This document contains no calculations or measurements, only machine-learned estimates of what each named method would give. Some random noise has been added.

According to ML-predicted HSE, the binding energy Eb for neutral defects (positive = bound) for Sc on Cd's site next to interstitial H in zinc-blende CdTe (F-43m) equals 1.49 eV.
Going by ML-predicted r²SCAN, the interface segregation energy (lowest-energy interface site minus semiconductor bulk site) for an interstitial Ni atom at the interface of LaCu2 on Si(001) (remark: an idealized interface) should be -2.2 eV.
The ML-predicted r²SCAN number for the segregation energy (minimum dopant energy over interface sites minus its energy within the semiconductor) of interstitial Pt at the Sb/Si(110) interface (remark: an idealized interface) is about -0.8 eV.
The pair binding strength (energy by which the neutral pair lies below its separate neutral constituents) obtained with ML-predicted HSE for single-layer MoS2 with a single S adatom sitting right next to the N adatom is about 1.85 eV.
The table lists the ML-predicted r²SCAN solute segregation energy (energy with the dopant at its preferred interface site less that with it in the semiconductor) for an interface between a-SrO and SiGe(001) containing the Se_Si substitutional defect (remark: an idealized interface; a learned potential made the glass) as -1.02 eV.
In this work, the interfacial work of separation (both surfaces relaxed, impurity retained by the one that binds it more strongly) for the Al3Sc(111)/YOF(0001) interface with Ti at 1/4 monolayer coverage (remark: not checked against measurements) at the ML-predicted r²SCAN level is 0.66 J m-2.
Method: ML-predicted HSE; property: pair binding energy (neutral pair from neutral constituents, > 0 is attractive); structure: the Mg–Pt complex (Mg_Ge–Pt_i) in Ge; value: 1.9 eV.
Estimated relaxed interfacial work of separation for a film of Ta(110) on Ti5Si3(10-10) with 5.3 atoms of S per square nanometre at the interface (remark: not checked against measurements) (ML-predicted r²SCAN): 2.1 J m-2.
The work of separation (relaxed separated slabs minus the joined interface, per unit area, with the impurity on its preferred side) for the Cu(111)/B2O3(01-11) boundary decorated with 3/4 ML of O (remark: this method failed a lab check: a work of adhesion's change between two substrates), according to ML-predicted r2SCAN+rVV10, is 0.4 J m-2.
In ML-predicted r²SCAN, the separation energy per unit area (after relaxation, impurity kept on the side that minimizes the energy) associated with Au(111) deposited over Cl at 5.3 atoms per nm² on zinc blende-type SiC(110) (remark: not checked against measurements) is 0.0 J m-2.
Applied to substitutional C on the Mo site with the Re_Te substitutional defect as its nearest neighbour in single-layer MoTe2 (remark: all defects neutral), ML-predicted HSE gives the pairwise binding energy as 2.8 eV.
Here the pairing energy (neutral defects, positive = bound) for the (Mn_{B} + Al_{i}) complex in c-boron nitride is given by ML-predicted HSE as 3.7 eV.
Evaluating the segregation energy (energy change on moving the dopant from inside the semiconductor to its most stable interface site) for In occupying one Si site at the interface that Si(110) forms with HfW2 (relaxed from COD 1538989) (remark: an idealized interface) with ML-predicted r²SCAN gives about -1.1 eV.
For the association energy (positive means attraction) for neutral pair from neutral constituents for an interstitial F atom neighboring Pd on the Ge site in rutile germania (P42/mnm), the ML-predicted HSE value is about 1.00 eV.
Based on ML-predicted r²SCAN, the relaxed work of separation (cost per unit area of detaching the film, with the impurity on the more favourable face) for the Cr(110)/TiB(101) junction incorporating Cr impurities at 1.0e15 cm⁻² (remark: not checked against measurements) is estimated at 5.3 J m-2.
